Output of a DFT surrogate (not calculations)

compound, functional, remark, separation work [J m-2]
P6_3mc CdSe (11-20) with a Pnnm FeP2 (010) overlayer, ML-r2SCAN+rVV10, this method failed a lab check, 0.69
Fm-3m LaSe (100) with a Pnma Cr3C2 (001) overlayer, ML-r2SCAN+rVV10, this method failed a lab check, 2.05
R-3m NiBr2 (0001) with a P4/mmm NbRu (111) overlayer, ML-r2SCAN+rVV10, this method failed a lab check, 1.13
Pbca HfO2 (010) with a Fm-3m Pd (111) overlayer, ML-r2SCAN+rVV10, this method failed a lab check, 1.76